Estimates, from a fitted model

Columns: ML-estimated fundamental band gap [electronvolts]; ML-estimated melting point [K]; ML-estimated ε_0
ScTaO4 is 5.13, 2316, 23
HgP4Cl2O6 is 4.59, 527, 6.6
Lu0.99Ce0.01PO4 is 8.74, 1968, 8
LiEuAsSe4 is 1.32, 932, 15
Ag2CdSnSe3S is 1.31, 1089, 11
ZnNi0.15Te0.85 is 1.65, 1233, 13
Cu2NiGeSe4 is 1.12, 944, 14
Cu1.7Li0.3ZnSnS4 (I-4, No. 82) is 1.50, 1211, 11